# Values estimated by a neural network for known or invented materials

## ScIr/β-Ga₂O₃(100) Schottky contact
ML-r²SCAN results
interface energy: -2.31 J/m^2

## Ti₂Ga/AlGaSb₂(110) Schottky contact
ML-r²SCAN results
interface energy: 0.78 J/m^2

## Ta₂C/β-Ga₂O₃(100) Schottky contact
ML-r²SCAN results
interface energy: -0.19 J/m^2

## Cr₃Ge/6H-SiC(0001̄) Schottky contact
ML-r²SCAN results
interface energy: 2.51 J/m^2

## Eu/CdSe(0001̄) Schottky contact
ML-r²SCAN results
interface energy: -4.57 J/m^2

## Hf₂Ga₃/AlGaN₂(101̄0) Schottky contact
ML-r²SCAN results
interface energy: 0.92 J/m^2

## MgIn/Cd₂SeTe(001) Schottky contact
ML-r²SCAN results
interface energy: -0.44 J/m^2

## Pt/GaP(110) Schottky contact
ML-r²SCAN results
interface energy: -1.04 J/m^2

## Co₂Si/AlP(110) Schottky contact
ML-r²SCAN results
interface energy: 1.50 J/m^2

## MoIr₃/AlP(001) Schottky contact
ML-r²SCAN results
interface energy: 1.12 J/m^2

## MgPd/AlGaSb₂(001) Schottky contact
ML-r²SCAN results
interface energy: 0.37 J/m^2

## IrSi/BeTe(110) Schottky contact
ML-r²SCAN results
interface energy: 1.60 J/m^2